triclinic La₇VZnPO₂₁ (P1̄, #2) / ML-DFT-r2SCAN / distance to the next valence band: 0.035 eV
orthorhombic rubidium strontium cadmium phosphide (Rb₂SrCdP₂) (Ibam, #72) / ML-r2SCAN+rVV10 / distance to the next valence band: 0.051 eV
monoclinic La₆AlInSe₆S₆ (P2₁/c, #14) / ML-r2SCAN+rVV10 / distance to the next valence band: 0.004 eV
orthorhombic radium cadmium arsenide (Ra₂CdAs₂) (Cmc2₁, #36) / ML-r2SCAN+rVV10 / distance to the next valence band: 0.056 eV
triclinic C₃₈H₈F₂₀Sb₂I₂O₈ (P1̄, #2) / ML-r2SCAN+rVV10 / distance to the next valence band: 0.141 eV
tetragonal In₂PoS₄ (I4/m, #87) / ML-DFT-r2SCAN / distance to the next valence band: 0.538 eV
monoclinic zirconium sulphate (C2/m, #12) / ML-r2SCAN+rVV10 / distance to the next valence band: 0.025 eV
orthorhombic CsCuPdSe₂S (Cmcm, #63) / ML-r2SCAN+rVV10 / distance to the next valence band: 0.013 eV